ML-r2SCAN on a learned potential's paths predicts that migration of the nitrogen vacancy in Pr₂Zr₂N₃ (space group No. 12) (path: the easiest) has a migration barrier of 2.58 eV. ML-HSE06 on a learned potential's paths gives migration of the zinc vacancy in ordered Hg₀.₁₂₅Zn₀.₈₇₅Te (space group No. 216) (ion charge: 2, path: the easiest) a migration barrier of 1.31 eV. ML-r2SCAN on a learned potential's paths predicts that migration of the platinum vacancy in Zr₂PdPt (space group No. 38) (path: the easiest) has a migration barrier of 1.88 eV. ML-HSE06 on a learned potential's paths predicts that migration of the magnesium vacancy in SrMgCdP₂ (space group No. 12) (ion charge: 3, path: the easiest) has a migration barrier of 1.20 eV. ML-r2SCAN on a learned potential's paths gives migration of the calcium vacancy in Ca₃Ga₂O₆ (space group No. 139) (ion charge: 2, path: the easiest) a migration barrier of 0.71 eV. ML-HSE06 on a learned potential's paths gives migration of the rubidium vacancy in K₃RbU₂O₈ (space group No. 2) (ion charge: 1, path: the easiest) a migration barrier of 1.02 eV. ML-r2SCAN on a learned potential's paths predicts that Pdᵢ diffusion in ZrPdSi (space group No. 62) (path: the easiest) has a migration barrier of 1.02 eV. ML-HSE06 on a learned potential's paths predicts that Cd migration by the interstitial mechanism in Cd2InGaTe4 (space group I-42m) (charge: 1, path: the easiest) has a migration barrier of 0.42 eV. ML-HSE06 on a learned potential's paths gives migration of the zinc vacancy in zinc gallate (space group No. 227) (ion charge: 2, path: the easiest) a migration barrier of 0.62 eV. ML-r2SCAN on a learned potential's paths gives migration of the oxygen vacancy in KSO₂Br (space group No. 59) (ion charge: -2, path: the easiest) a migration barrier of 0.48 eV. ML-HSE06 on a learned potential's paths gives migration of the gallium vacancy in Ga₄SnS₄ (space group No. 71) (ion charge: 2, path: the easiest) a migration barrier of 1.01 eV. ML-r2SCAN on a learned potential's paths gives Sr migration by the vacancy mechanism in Sr2Hf7O16 (space group R-3) (charge: 2, path: the easiest) a migration barrier of 1.42 eV.